Formula; Theory; Unrelaxed work of separation W_sep [J/m2]
monolayer HfS2 in contact with Bi(01-12); ML-r²SCAN+rVV10; 0.34
monolayer WS2 in contact with Td-MoTe2; ML-r²SCAN+rVV10; 0.26
monolayer arsenene in contact with Ag(110); ML-r²SCAN+rVV10; 0.84
monolayer ZrSe2 in contact with Re(0001); ML-r²SCAN+rVV10; 1.47
monolayer MoS2 in contact with Mo(110); ML-r²SCAN+rVV10; 1.93
monolayer BiOBr in contact with ZrTe2; ML-r²SCAN+rVV10; 0.21
monolayer GaSe in contact with Au(100); ML-r²SCAN+rVV10; 0.55
monolayer MoS2 in contact with Cu(100); ML-r²SCAN+rVV10; 1.12